Estimates from a network trained on simulations for known or invented materials (not calculations):

Task: estimate the ML-r2SCAN+rVV10 result for GaTi₂O (P6₃/mmc, No. 194).
Answer: estimated bandgap 0.00 eV

Q: What does ML-HSE06 + SOC give for an AlAs₁₋ₓSbₓ (x = 0.625)/AlAs₁₋ₓSbₓ (x = 0.25) heterostructure, (001) orientation, at the in-plane lattice constant of In₀.₃₇₅Al₀.₆₂₅As (remark: this method failed a lab check)?
A: The conduction band lineup (AlAs₀.₇₅Sb₀.₂₅ measured from AlAs₀.₃₇₅Sb₀.₆₂₅) is -0.12 eV.

Task: estimate the ML-r²SCAN result for Al₃IrHf₂ (P6₃/mmc, No. 194).
Answer: plasma frequency ωp 3.20 eV

Q: What does ML-r²SCAN give for GaTlCu₂O₄ (P6̄, No. 174)?
A: The E_form is -1.04 eV/atom.

Task: estimate the ML-r²SCAN result for Co₂Sc₁₅Hf₄ (C2/c, No. 15).
Answer: shear modulus 35.0 GPa

Q: What does ML-r²SCAN give for In₂ZnSr₄ (R3̄m, No. 166) (remark: without LO-TO splitting)?
A: The highest Γ-point phonon frequency is 147 1/cm.

Q: What does ML-r²SCAN give for Hf₂O₄ (001) (C2/m, No. 12) (from the bulk band edges)?
A: The ionization potential (IP) is 7.30 eV.

Q: What does ML-HSE give for Hg₃CaTe₄O₈F₈ (P1, No. 1)?
A: The estimated bandgap is 4.19 eV.

Task: estimate the ML model of a learned potential result for glassy Si–Y–O–N (32.9 at.% Si, 2.1 at.% Y, 57.2 at.% O and 7.8 at.% N).
Answer: specific mass 2.49 g/cm3

Q: What does ML-r2SCAN+rVV10 give for Mo₂Sn₃Se₃S₂ (I4/mmm, No. 139)?
A: The E_form is -0.51 eV/atom.

Task: estimate the ML-HSE result for Mg₂TlSbO₆ (P1̄, No. 2) (remark: without LO-TO splitting).
Answer: highest Γ-point phonon frequency 710 1/cm

Q: What does ML-r²SCAN give for InPrO₃ perovskite?
A: The static dielectric constant is 21.6.

Task: estimate the ML-r²SCAN result for a-SiO₂/(Ge,Ga)Ox/a-HfO₂ (Ge:Ga = 75:25 in the interlayer) (remark: a learned potential made the glass; this method failed a lab check; the HfO2 is largely crystalline).
Answer: Vt shift -0.006 V

Task: estimate the ML-GGA-PBEsol result for CrHfC₂ (R3̄m, No. 166).
Answer: room-temperature resistivity 70 μΩ·cm

Q: What does ML-r2SCAN+rVV10 give for glassy Ge–Zn–Ti–O (17.1 at.% Ge, 11.5 at.% Zn, 8.6 at.% Ti and 62.8 at.% O) (remark: a learned potential made the glass)?
A: The Young's modulus is 80 GPa.

Task: estimate the ML-HSE result for Sc2Al4Si4MoC (Pnnm).
Answer: estimated bandgap 0.00 eV

Q: What does ML-r²SCAN give for InLaBaO₄ (010) (Cmc2₁, No. 36)?
A: The ionization potential (IP) is 4.43 eV.

Task: estimate the ML-HSE06 + SOC result for a Zn₀.₂₅Cd₀.₅Mg₀.₂₅Te/aluminum antimonide heterostructure, (110) orientation, at the in-plane lattice constant of CdTe (remark: this method failed a lab check).
Answer: valence band lineup (Zn₀.₂₅Cd₀.₅Mg₀.₂₅Te measured from AlSb) -0.69 eV

Task: estimate the ML-r2SCAN with HSE06 band edges result for C_O in IrLi₆RbO₆ (R3̄m, No. 166) (remark: further charges may be stable).
Answer: E(1+/0) - E_VBM 1.03 eV

Task: estimate the ML-r²SCAN result for LaRh on a-ZrO₂, with 7 interfacial O atoms per nm² (remark: a learned potential made the glass).
Answer: unrelaxed work of adhesion 3.51 J m⁻²

Task: estimate the ML-HSE06 + SOC result for an In₀.₈₁₂₅Al₀.₁₂₅Ga₀.₀₆₂₅As/GaAs₁₋ₓSbₓ (x = 0.8125) heterostructure, (001) orientation, at the in-plane lattice constant of GaSb (remark: this method failed a lab check).
Answer: valence band lineup (In₀.₈₁₂₅Al₀.₁₂₅Ga₀.₀₆₂₅As measured from GaAs₀.₁₈₇₅Sb₀.₈₁₂₅) -0.53 eV

Q: What does ML-r2SCAN with HSE06's shift give for glassy Nb–Al–O (24.7 at.% Nb, 5.4 at.% Al and 69.9 at.% O) (remark: a learned potential made the glass; this method failed a lab check)?
A: The estimated Tauc-plot optical bandgap is 4.22 eV.

Q: What does ML-r2SCAN+rVV10 with HSE06 band edges give for a sodium sulfide (111)/tricalcium tungstate (001) heterostructure?
A: The valence band lineup (Na₂S measured from Ca₃WO₆) is 1.11 eV.

Task: estimate the ML-r²SCAN result for Ga₂SrSeS₃ (Fddd, No. 70).
Answer: electron effective mass 0.55 mₑ

Q: What does ML-r2SCAN with HSE06 band edges give for Nb_Sn in SnMgO₂F₂ (Pca2₁, No. 29) (remark: further charges may be stable)?
A: The E(0/1-) - E_VBM is 4.64 eV.

Task: estimate the ML-HSE result for CrFeY₂O₆ (P1, No. 1).
Answer: high-frequency relative permittivity 4.69

Q: What does ML-HSE06 + SOC give for a GaAs₁₋ₓSbₓ (x = 0.9375)/ZnₓCd₁₋ₓS (x = 0.375) heterostructure, (110) orientation, at the in-plane lattice constant of Ge (remark: this method failed a lab check)?
A: The conduction band lineup (Zn₀.₃₇₅Cd₀.₆₂₅S measured from GaAs₀.₀₆₂₅Sb₀.₉₃₇₅) is -0.20 eV.

Q: What does an ML model of a dielectric-dependent hybrid + SOC give for PbHfO3/PbZr0.75Sn0.25O3 on PbHfO3(001) (remark: this method failed a lab check)?
A: The conduction band lineup (PbZr₀.₇₅Sn₀.₂₅O₃ measured from PbHfO₃) is -0.08 eV.

Task: estimate the ML-r²SCAN result for glassy In–Zn–W–O (20.8 at.% In, 14.4 at.% Zn, 4.8 at.% W and 60 at.% O) (remark: a learned potential made the glass).
Answer: total dielectric constant (electronic + ionic) 16.7

Q: What does ML-HSE give for glassy Si–Al–Y–O (22.4 at.% Si, 11 at.% Al, 2.1 at.% Y and 64.5 at.% O) (remark: a learned potential made the glass)?
A: The estimated energy gap including band tails is 5.85 eV.

Q: What does ML-r²SCAN give for KSYAu₂ (P4₂/mnm, No. 136)?
A: The room-temperature resistivity is 36.8 μΩ·cm.

Q: What does ML-r2SCAN+rVV10 with HSE06 band edges give for a silver sulfate (111)/AgCd₂GaS₄ (010) heterostructure?
A: The valence band lineup (Ag₂SO₄ measured from AgCd₂GaS₄) is -0.46 eV.